Estimated by a model fitted to DFT

crystal & space group & case & theory & result \\
\hline
SiC & - & interstitial Co, q = 0, 3C & estimated r2SCAN & activation energy for migration 1.59 eV \\
InP & F-43m & S migration by the interstitial mechanism, zinc-blende, charge +1 & ML-predicted r2SCAN & migration energy 1.14 eV \\
Al2O3 & R-3c & niobium hopping via vacancies, corundum, on Al's site, paired with a vacancy of Al, charge -1 & ML-HSE06 & rate-limiting migration barrier 2.73 eV \\